Estimates, from a fitted model

For each compound: ML-estimated energy of formation [eV/atom]; ML-estimated volume per atom [Å³]
FeNa2S4Sn: -0.91 23.8
EuScS3 (Pnma): -2.19 21.5
Rb2Sr6Ir3CO15: -2.18 14.90
BaTlBr3: -1.88 35.2
hexagonal Zr5Au0.0476Cu0.9053Sn3 (#193): -0.66 21.0
rhombohedral BaLaC2O6F (#166): -2.78 13.20
PrN2: -1.03 13.85
VNO4: -1.21 13.21
Ga4Fe2As6S17: -0.50 22.1
AgClO2F2: -0.53 15.34
BaZnC2O6: -2.12 12.28
TiCuO3: -2.30 10.98
Eu2Er10S6O29: -3.02 13.06
CuH14TeO11: -1.02 8.66
Zr5CdIn3AsPt5: -0.94 19.02
Hf0.1Zr0.9H1.5: -0.56 10.53
Nb5In3: -0.07 19.12
monoclinic HNTe2 (#14): 0.23 19.73
gold(III) iodide (AuI3): -0.06 37.5
ErMg3: -0.10 24.1
NiMo4: 0.01 14.68
Cu3BiTe3: -0.17 24.5
VBO4: -2.42 11.98
Ca5SO4: -3.11 15.88